Estimates, from a fitted model

# ML-estimated band-gap energy [eV]; ML-estimated compression modulus [GPa]; ML-estimated shear modulus [GPa]; ML-estimated heat of formation [eV/atom]; ML-estimated volume per atom [Å³]
Nb2SiSe4 is 0.68 70 40.6 -0.9 21
Fe0.08Zn0.92Hg3Se2Cl4 is 2.17 27 9.8 -0.79 27
Na2Hg3(GeTe4)2 is 0.94 22 8.7 -0.33 32
RbGaSiSn2S8 is 2.81 25 14.4 -0.8 26
Sr0.03Mg0.97Be2N2 is 4.81 170 148 -1.2 7.9
Pb0.69Sn0.31S is 0.75 44 26.4 -0.50 26
GdRhO3 is 1.74 190 79 -2.5 11.6
Al0.31In0.69P is 2.12 76 37.6 -0.48 24
RbAlS2 is 4.57 25 10.9 -1.6 27
BaTl2GeTe4 is 0.87 21 10.4 -0.67 34
Eu2LuTeClO6 is 2.86 90 42.3 -2.9 15.6
NbCu3S3.4O0.6 is 2.48 46 25.8 -0.77 19.6
CsMg0.06Ni0.94F3 is 4.90 39 20.4 -2.6 17.0
BaAsTe2.97Se0.03 is 0.81 25 13.3 -0.8 34
KPSn is 1.06 33 18.5 -0.46 29
Ta2Cu3O8 is 2.53 90 48.9 -2.0 11.9
LaOSb0.06Bi0.94S2 is 1.03 64 29.6 -1.9 23
CsTb2CuS4 is 1.96 56 29.8 -1.9 24
Rb4SnAs3S7 is 2.18 17 9.7 -0.8 29
K2Te4Zn3 is 2.52 24 12.0 -0.8 31
CrI2.9Br0.1 is 0.92 18 11.3 -0.58 33
CuBi0.97Fe0.03SeO is 0.80 80 32.1 -0.73 17.4
KLa0.9Sc0.1Te2 is 2.30 27 15.6 -1.6 38
ZnSm2S4 is 2.69 66 29.2 -1.9 23
BaMg0.92Zn0.08BiF (P4/nmm) is 0.82 42 24.4 -2.0 27
Mn2NiOsO6 is 0.90 170 61 -1.6 10.5
KGa0.6In0.4Te2 is 1.63 19 11.7 -0.8 33
CeO1.8S0.2 (Fm-3m) is 2.81 140 55 -3.5 15.1
Sb0.7Bi0.3TeI is 0.77 23 11.4 -0.22 36
Sr2Li2ScSbO7 is 4.63 100 62 -2.8 12.4
NaO0.08Rb2S3.92V is 2.13 19 8.0 -1.3 29
Tl4Bi8Sn5Se24 is 0.60 35 16.7 -0.38 28